A fitted model's guesses for known or invented materials (not calculations)

Calculations on a-Ga₀.₅In₀.₃₅Zn₀.₁₅O₁.₄₂₅ with ML-r2SCAN meta-GGA (remark: a learned potential made the glass) yield a static dielectric constant ε_0 of 13.5.

With ML-r²SCAN+rVV10, we obtain for orthorhombic Y₂₀Dy₃AsSe₁₆ [Immm, #71] a shear modulus G of 42.0 GPa.